Surrogate-model predictions

Task: estimate the ML-HSE06 result for the fluorine–fluorine complex (F_{S}–F_{S}) in zinc blende ZnS (remark: shallow levels aren't counted).
Answer: (2+/0) level relative to the valence band maximum 2.14 eV

Q: What does surrogate HSE06 give for the sulfur–tantalum complex (S_{O}–Ta_{Zr}) in monoclinic ZrO₂ (remark: shallow levels aren't counted)?
A: The (7+/5+) level relative to the valence band maximum is 0.81 eV.

Task: estimate the estimated HSE06 result for the carbon–sodium complex (C_{Si}–Naᵢ) in beta-Si₃N₄ (remark: shallow levels aren't counted).
Answer: (1+/0) level relative to the valence band maximum 3.05 eV

Task: estimate the ML-predicted HSE06 result for the aluminum–sodium complex (Al_{C}–Na_{C}) in diamond (C) (remark: shallow levels aren't counted).
Answer: (1-/2-) level relative to the valence band maximum 3.06 eV

Q: What does ML-estimated HSE06 give for Mg on Ge's site next to Zn on Ge's site in diamond-cubic Ge (Fd-3m) (remark: shallow levels aren't counted)?
A: The (2-/3-) level relative to the valence band maximum is 0.49 eV.

Task: estimate the ML-HSE06 result for La on Hf's site next to Mo on Hf's site in monoclinic HfO2 (P21/c) (remark: shallow levels aren't counted).
Answer: (1-/2-) level relative to the valence band maximum 4.76 eV

Task: estimate the ML-HSE06 result for the fluorine–iron complex (F_{O}–Feᵢ) in low quartz (SiO₂) (remark: shallow levels aren't counted).
Answer: (3+/2+) level relative to the valence band maximum 0.58 eV

Task: estimate the estimated HSE06 result for the niobium–titanium complex (Nb_{Si}–Ti_{Si}) in sinoite (Si₂N₂O) (remark: shallow levels aren't counted).
Answer: (0/1-) level relative to the valence band maximum 4.17 eV

Q: What does estimated HSE06 give for the bromine–zirconium complex (Br_{N}–Zr_{Ga}) in hexagonal GaN (remark: shallow levels aren't counted)?
A: The (3+/1+) level relative to the valence band maximum is 2.29 eV.

Task: estimate the estimated HSE06 result for Li on Al's site next to Mo on Al's site in wurtzite AlN (P63mc) (remark: shallow levels aren't counted).
Answer: (1+/0) level relative to the valence band maximum 1.86 eV

Task: estimate the estimated HSE06 result for Mg on Ga's site next to interstitial Ni in β-Ga2O3 (C2/m) (remark: shallow levels aren't counted).
Answer: (1+/0) level relative to the valence band maximum 3.02 eV

Q: What does ML-estimated HSE06 give for the copper–fluorine complex (Cuᵢ–Fᵢ) in diamond cubic Si (Fd-3m) (remark: shallow levels aren't counted)?
A: The (2+/0) level relative to the valence band maximum is 0.27 eV.